In place of calculations or measurements, all entries below give a machine-learned model's estimate of what the named method would yield. Some random noise has been added.

The binding energy (positive if they attract) (between neutral defects) that ML-predicted hybrid DFT (HSE06) assigns to Nb on Si's site next to Sn on Si's site in zinc-blende SiGe (F-43m, an ordered alloy) is about 0.4 eV.
For Li on Mo's site next to interstitial Al in 2H-MoS2 (P63/mmc), the binding energy (positive if they attract) (between neutral defects) at the ML-predicted hybrid DFT (HSE06) level of theory is 2.31 eV.
Property: pairing energy for neutral pair from neutral constituents (isolated defects minus complex); system: the Naᵢ–Sᵢ pair in h-BN; ML-predicted hybrid DFT (HSE06) value: about 3.8 eV.
Checked the ML-predicted hybrid DFT (HSE06) pair binding strength (energy by which the neutral pair lies below its separate neutral constituents) for the 1NN complex of a single carbon atom replacing S with a single copper adatom in single-layer WS₂ and got about 2.6 eV.
